ML-r2SCAN gives Ca₃CrN₄ (Pmn2₁) a valence-band hole effective mass of 2.6 mₑ.
ML-r²SCAN+rVV10, averaged at 300 K predicts that Sr3PbS4 (I4/mmm) has a direction-averaged hole mass of 0.25 mₑ.
ML-r²SCAN+rVV10 predicts that FrCs₆LiZn₄Po₈ (P3̄) has a valence-band hole effective mass of 1.5 mₑ.
ML-r2SCAN gives RbLi4V3RuF24 (Cm) a valence-band hole effective mass of 38 mₑ.
ML-r²SCAN+rVV10 gives KAgCeCl₆ (P3̄1c) a valence-band hole effective mass of 20 mₑ.
ML-r2SCAN predicts that KInSi₂O₆ (C2/c) has a valence-band hole effective mass of 5 mₑ.
ML-r2SCAN predicts that lithium thioantimonate (I4̄2m) has a valence-band hole effective mass of 1.7 mₑ.
ML-r²SCAN+rVV10 gives RbCdScCl6 (P-31c) a valence-band hole effective mass of 11 mₑ.
ML-r²SCAN+rVV10 gives C₂H₆AuO₂PS₂ (P1̄) a valence-band hole effective mass of 1.6 mₑ.
ML-r²SCAN+rVV10 predicts that K2BaPuBe2Cl10 (P1) has a valence-band hole effective mass of 40 mₑ.
ML-r²SCAN+rVV10 predicts that CuGa₅Te₈ (P4̄2m) has a valence-band hole effective mass of 0.6 mₑ.
ML-r2SCAN predicts that Bi₂MgS₄ (C2/m) has a valence-band hole effective mass of 0.9 mₑ.